Estimated by a model fitted to DFT

According to surrogate DFT-HSE06, Sn on Zr's site next to interstitial H in monoclinic ZrO2 [P21/c] has a binding energy (positive if they attract) (Sn_Zr(-2) + H_i(-1) → Sn_Zr–H_i(-3)) of -0.12 eV.

According to estimated DFT-HSE06, Hf on the Ca site complexed with Li on the Ca site in cubic CaF2 has a binding energy (positive if they attract) (Hf_Ca(0) + Li_Ca(-1) → Hf_Ca–Li_Ca(-1)) of 0.27 eV.

According to ML-estimated DFT-HSE06, Si on Al's site next to interstitial Cu in α-Al2O3 [R-3c] has a binding energy (positive if they attract) (between neutral defects) of 3.42 eV.

According to ML-DFT-HSE06, Zn on the Al site complexed with vanadium in an interstitial position in aluminum nitride AlN has a binding energy (positive if they attract) (Zn_Al(-1) + vanadium_i(+3) → Zn_Al–vanadium_i(+2)) of 2.27 eV.

At the ML-DFT-HSE06 level, Al on the Hf site complexed with Na in an interstitial position in m-HfO2 shows a binding energy (positive if they attract) (Fermi level at mid-gap) of 1.06 eV.

According to estimated DFT-HSE06, Nb on the Ga site complexed with Y on the Ga site in gallium nitride GaN has a binding energy (positive if they attract) (Fermi level at the conduction band's bottom) of 0.21 eV.

According to surrogate DFT-HSE06, Be on Ga's site next to Re on Ga's site in zinc-blende GaAs [F-43m] has a binding energy (positive if they attract) (Be_Ga(-1) + Re_Ga(+1) → Be_Ga–Re_Ga(0)) of 0.28 eV.

At the ML-predicted DFT-HSE06 level, C in an interstitial position complexed with Co in an interstitial position in Si shows a binding energy (positive if they attract) (C_i(0) + Co_i(+1) → C_i–Co_i(+1)) of 0.99 eV.

At the ML-estimated DFT-HSE06 level, O on the Si site complexed with Y on the C site in 3C-SiC [#216] shows a binding energy (positive if they attract) (O_Si(+1) + Y_C(0) → O_Si–Y_C(+1)) of 3.71 eV.

At the ML-DFT-HSE06 level, Cd on the Si site complexed with O in an interstitial position in beta-Si3N4 shows a binding energy (positive if they attract) (between neutral defects) of 0.94 eV.

At the ML-DFT-HSE06 level, Nb on Ge's site next to interstitial N in α-quartz GeO2 [P3121] shows a binding energy (positive if they attract) (Nb_Ge(0) + N_i(-1) → Nb_Ge–N_i(-1)) of 1.99 eV.

At the ML-estimated DFT-HSE06 level, a gallium divacancy in monoclinic Ga2O3 shows a binding energy (positive if they attract) (v_Ga(-2) + v_Ga(-2) → v_Ga–v_Ga(-4)) of -0.24 eV.

At the ML-estimated DFT-HSE06 level, Be in an interstitial position complexed with Cl in an interstitial position in cubic In2O3 shows a binding energy (positive if they attract) (Be_i(+2) + Cl_i(+1) → Be_i–Cl_i(+3)) of -0.44 eV.

At the ML-estimated DFT-HSE06 level, Ga on the Hf site complexed with La on the Hf site in ordered Hf0.5Zr0.5O2 [#7] (an ordered alloy) shows a binding energy (positive if they attract) (Fermi level at the host's own trapped hole's level) of 1.01 eV.

At the ML-estimated DFT-HSE06 level, Nb on the Sn site complexed with Si on the O site in cassiterite (SnO2) shows a binding energy (positive if they attract) (Nb_Sn(+1) + Si_O(+2) → Nb_Sn–Si_O(+3)) of -0.17 eV.

At the ML-predicted DFT-HSE06 level, F on Se's site next to Hf on W's site in 2H-WSe2 [P63/mmc] shows a binding energy (positive if they attract) (Fermi level at mid-gap) of 1.76 eV.